* HgCdTe (68.75% Hg)/ZnCdTe (31.25% Zn) interface, pseudomorphic on GaSb(001): ML-HSE06 with spin–orbit coupling (remark: this method failed a lab check) band offset CBM(second layer) − CBM(first layer) 0.97 eV
* SrAu2 (space group Imma): ML-DFT (r2SCAN) intrinsic resistivity at 300 K 14.0 μΩ-cm
* hexagonal Sc3Mg3Pd2Pt (space group P-62m, hexagonal): ML-DFT (r2SCAN) elastic shear modulus 20.0 GPa
* amorphous La0.85Si0.15O1.31N0.18: ML-hybrid DFT (HSE06) (remark: a learned potential made the glass) predicted band gap including tail states 3.92 eV
* film of PbI2(0001) [4H polytype] on ZnSnP2(110): ML-r²SCAN+rVV10 with HSE06 band edges band offset VBM(film) − VBM(substrate) -1.21 eV
* Fe4AuSiC2 (space group P-6m2): ML-DFT (r2SCAN) incompressibility 193 GPa
* hexagonal RbNaHo2O4 (space group P-6m2, hexagonal): ML-hybrid DFT (HSE06) (remark: 4f levels left out) predicted energy band gap 5.33 eV
* Mo5Si3 on ZnO(000-1): ML-DFT (r2SCAN) interface energy 0.66 J m-2
* MgS(100)/Ca2Al2O5(110) junction: ML-r²SCAN+rVV10 (remark: this method failed a lab check) work of separation per unit area 0.87 J m-2
* monoclinic Bi4Te5S (space group Cm, monoclinic): ML-DFT (r2SCAN) m_e* 0.217 m_0
* trigonal Ba2NbIrO4 (space group P-3, trigonal): ML-DFT (r2SCAN) plasma frequency ω_p 2.63 eV
* orthorhombic MgCdSeS (space group Pna21, orthorhombic), vacancy on the Mg sublattice (V_Mg): ML-hybrid DFT (HSE06) (remark: further charges may be stable) (0/−1) charge transition level above the VBM 1.28 eV
* hexagonal Zr6FeBi2 (space group P-62m, hexagonal), Fe–Bi antisite pair, charge: 0: ML-DFT (r2SCAN) antisite pair formation energy (nearby sites) 1.45 eV
* CuZn2AlS4 (space group Pc), Sb on S's site: an ML model of the study of a defect (r²SCAN, against HSE06's band edges) (remark: further charges may be stable) E_form (mid-gap Fermi level, growth conditions favoring the defect) 1.86 eV
* largely disordered Ca3Ir–amorphous ZrO2 interface: ML-DFT (r2SCAN) (remark: a learned potential made the glass; this method failed a lab check) EWF 3.51 eV
* trigonal Nb2In6Ir3 (space group P-3m1, trigonal), (01-13) facet: ML-DFT (r2SCAN) work function φ 4.30 eV
* trigonal GaAsO4 (space group P3121, trigonal), Mn dopant on a Ga site (Mn_Ga), under the most favorable growth conditions for the defect: ML-r²SCAN with HSE06 band edges (remark: further charges may be stable) defect formation energy at mid-gap 0.84 eV
* orthorhombic Ti2As (space group Pnma, orthorhombic): ML-DFT (r2SCAN) plasma frequency ω_p 2.55 eV
* tetragonal La4AsO3 (space group I4/mmm, tetragonal): ML-r²SCAN+rVV10 plasma frequency ω_p 4.69 eV
* Ga8BiP7 (space group F-43m), P and Bi on each other's sites, charge: 0: ML-DFT (r2SCAN) antisite pair formation energy (nearby sites) -0.47 eV
* BaTaN (space group C2/m): ML-DFT (r2SCAN) incompressibility 58 GPa
* tetragonal Y8GeSb5 (space group I-4, tetragonal), Sb–Ge antisite pair, charge: 0: ML-r²SCAN+rVV10 antisite pair formation energy (nearby sites) 0.44 eV
* KTa0.25Nb0.75O3/Ba0.5Ca0.5Zr0.25Hf0.75O3 on La0.5Bi0.5InO3(001): an ML model of a dielectric-dependent hybrid with spin–orbit coupling (remark: this method failed a lab check) band offset CBM(second layer) − CBM(first layer) 2.49 eV
* amorphous Hf0.6Zn0.4O0.97N0.42/ML WS2 gate stack: ML-r²SCAN with hybrid band edges (remark: a learned potential made the glass; this method failed a lab check) band offset CBM(insulator) − CBM(semiconductor) 1.53 eV
* Zn0.3125Cd0.6875S0.6875Te0.3125/AlAs interface, pseudomorphic on GaAs(001): ML-HSE06 with spin–orbit coupling (remark: this method failed a lab check) band offset CBM(second layer) − CBM(first layer) 0.63 eV
* trigonal YRhGaSb3 (space group P3m1, trigonal), (10-11) facet: ML-r²SCAN+rVV10 work function φ 4.31 eV
* Ba3Sc2MoSe4O2 (space group C2/m): ML-DFT (r2SCAN) elastic shear modulus 38.0 GPa
* BaLa3Ni4O12 (space group Amm2): ML-r²SCAN+U predicted energy band gap 0.00 eV
* Zn3CdS4 (space group Pmn21), interstitial Zn: ML-r²SCAN+rVV10 with HSE06 band edges (remark: further charges may be stable) (+1/0) charge transition level above the VBM 2.30 eV
* amorphous TeO2-Nb2O5-WO3 (molar ratio 68.6:18.3:13): ML-DFT (r2SCAN) (remark: a learned potential made the glass) static k value 25.3
* rhombohedral Mo15Se19 (space group R-3c, rhombohedral): ML-DFT (r2SCAN) predicted energy band gap 0.00 eV
* CsCuHfS3 (space group Cmcm): ML-DFT (r2SCAN) electronic part of the relative permittivity at the r²SCAN level 6.50